| formula | space group | case | method | remark | result |
|---|---|---|---|---|---|
| Al(IO3)F2 | P63 | - | ML-r²SCAN | - | E_f -1.98 eV atom⁻¹ |
| Os(0001)–monolayer α-In2Se3 (tetrahedral In down) interface | - | - | ML-r2SCAN+rVV10 | - | work of separation without relaxation 2.60 J m⁻² |
| amorphous Co71B16Zr13 | - | - | ML-r²SCAN | a learned potential made the glass; the modulus is about 15% above a fully relaxed glass's | tensile modulus 157 GPa |
| Mg8InSn4Pd | P-42_1m | (001) face | ML-r²SCAN | - | work function Φ 4.14 eV |
| W3Ta on top of a-ZrO2 | - | - | ML-r²SCAN | a learned potential made the glass; this method failed a lab check | eWF 4.00 eV |
| BaSn4Te5 | Immm | - | ML-r2SCAN and r2SCAN+rVV10 | - | total (electronic + ionic) dielectric constant 204 |
| MgMnTe2O6 | C2/c | (110) face, from the bulk band edges | ML-HSE06 | - | ionization potential 6.14 eV |
| Nb(110)–monolayer HfS2 interface | - | - | ML-r2SCAN+rVV10 | - | work of separation without relaxation 2.47 J m⁻² |
| HgCdSSe | I4mm | absolute temperature 300 K | ML-r2SCAN+rVV10 | - | monoisotopic lattice thermal conductivity 0.67 W/m·K |
| P2/c NiWO4(010) on Pm-3m BaSnO3(110) | - | - | ML-r2SCAN+rVV10 with HSE06 band edges | - | valence-band offset (NiWO4 minus BaSnO3) 0.39 eV |
| K2LaPuTe4 | P2/m | - | ML-HSE06 | - | estimated E_gap 1.75 eV |
| Na2AcTcN4 | Pmn21 | - | ML-r²SCAN | - | bulk modulus 60 GPa |
| CdGeS3 | P2_1/m | absolute temperature 300 K | ML-r2SCAN+rVV10 | - | monoisotopic lattice thermal conductivity 2.10 W/m·K |
| LiAgGa2S4 | Pmn21 | Li migration by the vacancy mechanism, charge: 1, path: the easiest | ML-HSE06 on a learned potential's paths | - | migration barrier 0.75 eV |
| Cu2FeSc4AlO10 | P-6m2 | - | ML-r2SCAN+U | - | hole effective mass 7.5 m0 |
| C(110) (diamond type)–Pb(001) interface | - | - | ML-r2SCAN+rVV10 | this method failed a lab check | ideal work of separation 1.89 J m⁻² |